Output of a DFT surrogate for materials that may not exist.

Q: What does ML-HSE06 hybrid DFT give for the (1-10) surface of Sr2Ni(SeO3)3 (space group P-1) (from the bulk band edges)?
A: The ionization energy is 6.83 eV.

Task: estimate the ML-HSE06 hybrid DFT result for the (011) facet of BaGd₂NiO₅ (space group Immm) (from the bulk band edges).
Answer: ionization energy 3.64 eV

Task: estimate the ML-HSE06 hybrid DFT result for the (010) facet of BaCaGaBr₇ (space group P2/c) (from the bulk band edges).
Answer: ionization energy 7.82 eV

Q: What does ML-r2SCAN meta-GGA give for the (111) surface of Tb2DyW3I2BrO12 (space group Pmma) (from the bulk band edges) (remark: 4f levels left out)?
A: The ionization energy is 6.17 eV.

Q: What does ML-HSE06 hybrid DFT give for the (110) facet of FeCrTeO₆ (space group P4₂nm) (from the bulk band edges)?
A: The ionization energy is 8.14 eV.

Task: estimate the ML-HSE06 hybrid DFT result for the (001) facet of SmAsS₃ (space group Pnma) (from the bulk band edges) (remark: 4f levels left out).
Answer: ionization energy 5.99 eV

Task: estimate the ML-HSE06 hybrid DFT result for the (0001) facet of NiAuAlF₆ (space group P312) (from the bulk band edges).
Answer: ionization energy 6.85 eV

Q: What does ML-r²SCAN+U give for the (001) facet of Zn₁₁Fe₂O₁₄ (space group P2/m) (from the bulk band edges)?
A: The ionization energy is 5.96 eV.

Q: What does ML-r2SCAN meta-GGA give for the (101̄) facet of C₆H₆BBrO₂ (space group P1̄) (from the bulk band edges)?
A: The ionization energy is 6.01 eV.

Task: estimate the ML-r2SCAN meta-GGA result for the (001) facet of Ag₂SeO₄ (space group Fddd) (from the bulk band edges).
Answer: ionization energy 6.62 eV

Task: estimate the ML-HSE06 hybrid DFT result for the (111) facet of SrIn₂(P₂O₇)₂ (space group C2/c) (from the bulk band edges).
Answer: ionization energy 8.90 eV

Q: What does ML-r2SCAN meta-GGA give for the (102) surface of AmNbO4 (space group P2/c) (from the bulk band edges)?
A: The ionization energy is 5.44 eV.

Task: estimate the ML-HSE06 hybrid DFT result for the (100) surface of HgZn4Se5 (space group I-4m2) (from the bulk band edges).
Answer: ionization energy 6.01 eV

Task: estimate the ML-r2SCAN meta-GGA result for the (100) facet of RbTaSc₂O₆ (space group Pmn2₁) (from the bulk band edges).
Answer: ionization energy 4.67 eV

Task: estimate the ML-HSE06 hybrid DFT result for the (010) facet of Sr₁₂AlVCd₃O₁₉ (space group P1̄) (from the bulk band edges).
Answer: ionization energy 4.04 eV

Q: What does ML-HSE06 hybrid DFT give for the (110) facet of Nb₂(SeO₃)₂(SeO₄) (space group C2/c) (from the bulk band edges)?
A: The ionization energy is 7.71 eV.

Q: What does ML-HSE06 hybrid DFT give for the (0001) surface of Sr2H2S (space group P-3m1) (from the bulk band edges)?
A: The ionization energy is 4.88 eV.

Task: estimate the ML-r2SCAN meta-GGA result for the (001) facet of CeO(SeO₄) (space group C2/c) (from the bulk band edges).
Answer: ionization energy 8.32 eV

Q: What does ML-r2SCAN meta-GGA give for the (112) facet of AgHfTeO₆ (space group C2/c) (from the bulk band edges)?
A: The ionization energy is 6.96 eV.

Task: estimate the ML-HSE06 hybrid DFT result for the (101̄) facet of In₄N₂Te₂Se (space group C2/m) (from the bulk band edges).
Answer: ionization energy 5.40 eV

Task: estimate the ML-HSE06 hybrid DFT result for the (120) facet of orthorhombic beta-LiAlO₂ (from the bulk band edges).
Answer: ionization energy 8.04 eV

Task: estimate the ML-HSE06 hybrid DFT result for the (111̄) facet of GaAlNP (space group Cm) (from the bulk band edges).
Answer: ionization energy 5.87 eV

Task: estimate the ML-r2SCAN meta-GGA result for the (010) facet of Y₂Te₃ (space group Fddd) (from the bulk band edges).
Answer: ionization energy 5.10 eV

Task: estimate the ML-r²SCAN+rVV10 result for the (111) facet of Sr₃PI₃ (space group Cm) (from the bulk band edges).
Answer: ionization energy 4.44 eV